Estimates, from a fitted model

# ML-estimated c-axis length [angstroms]; ML-estimated Debye temperature [K]; ML-estimated formation enthalpy [eV atom⁻¹]
TmBe2Sn2 (P4/nmm) is 8.35 296 -0.30
tetragonal Ga$_{4}$Ni$_{2}$Zr (I4/mmm, tetragonal) is 7.24 379 -0.53
hexagonal MgBi (P6$_{3}$/mmc, hexagonal) is 7.55 156 -0.27
SmGe2Au2 (I4/mmm) is 10.91 218 -0.54
hexagonal Mn$_{3}$Ta$_{2}$Pd (P6$_{3}$/mmc, hexagonal) is 7.26 340 -0.19
Cr0.3Co3Sn1.7S2 (R-3m) is 15.22 334 -0.39
hexagonal CaB$_{1.93}$N$_{0.07}$ (P6/mmm, hexagonal) is 6.23 742 -0.43
tetragonal Na$_{4}$Li$_{2}$Co$_{2}$O$_{5}$ (P4$_{2}$/mnm, tetragonal) is 7.02 408 -1.62
Li2BaSiS4 (I-42m) is 8.18 313 -1.63
TaCoTe (P-62m) is 6.49 215 -0.23
hexagonal Os$_{2}$Tb (P6/mmm, hexagonal) is 7.22 257 -0.26
tetragonal YbRu$_{2}$P$_{2}$ (I4/mmm, tetragonal) is 9.84 327 -1.04
Hf0.76Zr0.24B2 (P6/mmm) is 4.497 745 -1.10
hexagonal Zr$_{1.6}$Nb$_{0.4}$InC (P6$_{3}$/mmc, hexagonal) is 15.97 417 -0.78
hexagonal Sr$_{3}$LaRu$_{2}$O$_{9}$ (P6$_{3}$/mmc, hexagonal) is 14.79 382 -2.49
tetragonal LuGa$_{4}$ (P4/mbm, tetragonal) is 6.46 260 -0.41
rhombohedral Na$_{3}$Cu$_{4}$As$_{3}$H$_{12}$O$_{19}$ (R3c, rhombohedral) is 9.96 390 -1.25
hexagonal ErAl$_{5}$ (P6/mmm, hexagonal) is 6.86 403 -0.29
Fe2.7Zn0.3N1.08 (P6322) is 5.89 419 -0.09
hexagonal Li$_{6}$RhCu$_{2}$ (P-62m, hexagonal) is 5.24 297 -0.08
hexagonal Mn$_{2.69}$Fe$_{0.186}$Ir$_{0.434}$Ge (P6$_{3}$/mmc, hexagonal) is 6.71 360 -0.24
K2.5Ti1.5Ga0.88O8 (I4/m) is 7.25 374 -2.12
tetragonal LuH$_{4}$N$_{2}$ (I4$_{1}$/amd, tetragonal) is 8.60 367 -0.67
hexagonal Sr$_{3}$YIr$_{2}$O$_{9}$ (P6$_{3}$/mmc, hexagonal) is 12.30 358 -2.39
tetragonal Ti$_{0.836}$Nb$_{0.228}$Al$_{0.8892}$Ga$_{0.0468}$ (P4/mmm, tetragonal) is 7.65 511 -0.41
rhombohedral Bi$_{1.8}$Sb$_{0.2}$Te$_{1.85}$Se$_{1.15}$ (R-3m, rhombohedral) is 34.61 167 -0.21
Ba7In13 (R-3m) is 13.09 188 -0.50
hexagonal Ti$_{0.192}$Mn$_{0.17}$V$_{0.17}$Fe$_{0.08}$P$_{0.17}$Pt$_{0.17}$W$_{0.048}$ (P6$_{3}$/mmc, hexagonal) is 6.31 379 -0.71
tetragonal VGeP$_{2}$O$_{9}$ (P4/ncc, tetragonal) is 7.60 463 -2.35
K3LiS2O8 (P-3m1) is 7.98 366 -2.14
tetragonal K$_{2}$RbH$_{6}$N$_{3}$ (P4$_{2}$/m, tetragonal) is 7.87 278 -0.34
hexagonal La$_{7}$O$_{3}$ (P6$_{3}$mc, hexagonal) is 9.08 220 -1.87